Neural-network predictions for possibly hypothetical materials (not calculations)

Calculations on Cs<sub>2</sub>Sr<sub>2</sub>C<sub>3</sub>O<sub>9</sub> (I2<sub>1</sub>3) with ML-r²SCAN yield a hole polaron coupling constant (Froehlich alpha) of 16.4. Calculations on Nd(OH)<sub>2</sub>Cl (neodymium dihydroxychloride) (R-3) with ML-r2SCAN+rVV10 and r2SCAN yield a hole polaron coupling constant (Froehlich alpha) of 4.9. With ML-r2SCAN+rVV10 and r2SCAN, we obtain for W<sub>2</sub>Se<sub>2</sub>BrCl<sub>7</sub> (C2/c) a hole polaron coupling constant (Froehlich alpha) of 2.57. Calculations on AgAlSiTe4 (I-4) with ML-r2SCAN+rVV10 and r2SCAN yield a hole polaron coupling constant (Froehlich alpha) of 0.36.